formula	symmetry	functional	remark	result
amorphous B0.77Mg0.23O1.385	-	ML-r²SCAN with HSE06's shift	a learned potential made the glass; this method failed a lab check	estimated optical band gap E_g from the Tauc plot 7.20 eV
TaNi2(001) on a Ba3V2O8(01-12) substrate	-	ML-r²SCAN+rVV10	this method failed a lab check	work of separation 1.15 J/m²
Cmcm HfSi2(010) on P63mc CdS(10-10)	-	ML-r²SCAN+rVV10 with HSE06 band edges	this method failed a lab check	n-type barrier height 0.15 eV
Na2YGa3O8	P1	ML-r2SCAN	-	shear modulus μ 31.3 GPa
Zr3Al5Zn6Co2Cu10Rh	R-3m	ML-r2SCAN	-	shear modulus μ 67 GPa
C3H10Ni2N2Se2	Cmc21	ML-r²SCAN+rVV10	-	electron effective mass 3.5 m_e
amorphous Si0.79Sc0.21O1.895	-	ML-HSE06	a learned potential made the glass	estimated band gap E_g including band-tail states 5.76 eV
Si2RuO6	P1	ML-r2SCAN	-	estimated bandgap 0.57 eV
SrAl2S2	P2/m	ML-r2SCAN	-	estimated bandgap 0.06 eV
monolayer MoSSe (Se side down) on VS2	-	ML-r²SCAN+rVV10	-	work of adhesion W_adh for rigid separation 0.35 J/m²
ScZn/Ge(111) interface	-	ML-r2SCAN	-	interface energy E_int -0.52 J/m²
Sr3Mg19Ir3Rh2	P4/mmm	ML-r2SCAN	-	shear modulus μ 26.4 GPa